All values below are estimates from a machine-learned model of what the named method would give, not calculations or measurements. Some random noise has been added.

The predicted segregation energy (minimum dopant energy over interface sites minus its energy within the semiconductor) for substitutional In on the Si site at the interface of ScNiSi on Si(001) (remark: an idealized interface), using surrogate r2SCAN, is -1.47 eV.
Within surrogate r2SCAN, the segregation energy per dopant atom for one Na atom in an interstitial position at the Gd/Si(001) interface (remark: an idealized interface) comes to -2.5 eV.
For the pairwise binding energy of the 1NN complex of Se occupying one As site with the Cr_Ga substitutional defect in In0.5Ga0.5As, with In and Ga in alternate (001) planes (the real alloy is mostly random) (remark: all defects neutral), surrogate HSE06 yields about 0.4 eV.
The table lists the surrogate HSE06 trapping energy (energy released when the neutral cluster binds one more neutral interstitial) for an interstitial Fe atom added to a single InV defect in Ge (Fd-3m) as about 2.5 eV.
The short answer is that the surrogate r2SCAN relaxed film-substrate work of separation for Ag(001) on rock salt-type ZrN(001) with C at an areal density of 5.7 nm^-2 between them (remark: not checked against measurements) is 1.3 J/m2.
We report the surrogate r2SCAN interfacial dopant segregation energy for Ni at an interstitial site at an interface site in the RuZn3 (relaxed from COD 7007706)/Si(001) stack (remark: an idealized interface) as about -1.5 eV.
The short answer is that the surrogate HSE06 trapping energy (energy released when the neutral cluster binds one more neutral interstitial) for germanium containing an interstitial Cu atom attached to a vacancy decorated with two Se on adjacent substitutional sites is about 2.62 eV.
For reference, the surrogate HSE06 binding energy for the nearest-neighbour pair of Br at a site normally held by O and one Pt atom in place of a host Ge atom in rutile GeO2 (remark: all defects neutral) is about 3.37 eV.
The predicted work of separation after relaxation for the Pb(111)/rock salt-type MgO(110) stack with 2.7 Cl atoms per square nanometre between the layers (remark: this method failed a lab check: a work of adhesion's change between two substrates), using surrogate r2SCAN+rVV10, is 1.2 J/m2.
Density functional theory with surrogate r2SCAN puts the segregation energy (dopant energy at the best interface site minus that inside the semiconductor) for Ga substituting for Si at the buried interface of BaGe6 (relaxed from COD 4341768)-covered Si(001) (remark: an idealized interface) at -0.9 eV.
If surrogate HSE06 is used for monolayer MoS2 with C occupying one S site sitting right next to Hf substituting for Mo, the resulting neutral-pair binding energy is 1.0 eV.
For reference, the surrogate HSE06 association energy (energy released on pairing, with all species neutral) for an empty Ga lattice site in InGaAs2 after capturing an extra W atom between lattice sites is about 3.3 eV.
The surrogate HSE06 number for the neutral-state binding energy of the nearest-neighbour configuration of the V_O defect and substitutional Re on the Hf site in HfO2 (P21/c) is about 2.6 eV.
